| Crystal | Functional | Remark | ΔEf [eV/atom] |
|---|---|---|---|
| amorphous 71WO3·20P2O5·9La2O3 | ML-r2SCAN+rVV10 | a learned potential made the glass | -2.47 |
| amorphous Ge59Ta22Fe19 oxide | ML-r2SCAN+rVV10 | a learned potential made the glass | -2.12 |
| a-Y0.55Si0.45O0.546N0.786 | ML-r2SCAN+rVV10 | a learned potential made the glass | -2.32 |
| amorphous 29.8Ta2O5·48.2TiO2·12.1Nb2O5·9.9ZrO2 | ML-r2SCAN+rVV10 | a learned potential made the glass | -3.11 |
| Sr51Sn49 metallic glass | ML-r2SCAN+rVV10 | a learned potential made the glass | -0.53 |
| a-Ge33Te18Se49 | ML-r2SCAN+rVV10 | a learned potential made the glass | -0.12 |
| a-In16Ag2Ge4Se78 | ML-r2SCAN+rVV10 | a learned potential made the glass | -0.18 |
| a-Si0.57Ca0.26B0.17O1.204N0.301 | ML-r2SCAN+rVV10 | a learned potential made the glass | -2.62 |
| amorphous Mo64Te36 oxide | ML-r2SCAN+rVV10 | a learned potential made the glass | -1.88 |
| amorphous Ta70Al18Si9Ti3 oxide | ML-r2SCAN+rVV10 | a learned potential made the glass | -3.05 |
| a-(TiO2)0.87(ZrO2)0.13 | ML-r2SCAN+rVV10 | a learned potential made the glass | -3.35 |
| amorphous Co74Ni13Cu5Si8 | ML-DFT (r2SCAN) | a learned potential made the glass | 0.05 |
| amorphous Ni94B6 oxynitride with 74% N | ML-r2SCAN+rVV10 | a learned potential made the glass | -0.10 |
| amorphous 44ZnO·40GeO2·16ZrO2 | ML-r2SCAN+rVV10 | a learned potential made the glass | -2.04 |
| a-Ga32P29Se39 | ML-r2SCAN+rVV10 | a learned potential made the glass | -0.48 |
| amorphous B49N27Si18C6 at 2.424 g/cm³ | ML-r2SCAN+rVV10 | a learned potential made the glass | -0.31 |
| a-(HfO2)0.854(Al2O3)0.081(ZrO2)0.065 | ML-r2SCAN+rVV10 | a learned potential made the glass | -3.66 |
| a-Si0.77Zr0.23O1.455N0.364 | ML-r2SCAN+rVV10 | a learned potential made the glass | -2.66 |
| amorphous 67.5CaO·32.5In2O3 | ML-r2SCAN+rVV10 | a learned potential made the glass | -2.36 |
| amorphous Zn79Si17Zr4 oxynitride with 20% N | ML-r2SCAN+rVV10 | a learned potential made the glass | -1.68 |
| amorphous Sn47In46Sb7 oxide | ML-r2SCAN+rVV10 | a learned potential made the glass | -1.76 |
| a-Co35Fe16C14H35 (1.873 g/cc) | ML-r2SCAN+rVV10 | a learned potential made the glass | 0.27 |
| amorphous 48.5ZnO·35.1SnO2·13.4TiO2·3.1Al2O3 | ML-r2SCAN+rVV10 | a learned potential made the glass | -2.01 |
| amorphous Ti62Al38 oxide | ML-r2SCAN+rVV10 | a learned potential made the glass | -3.27 |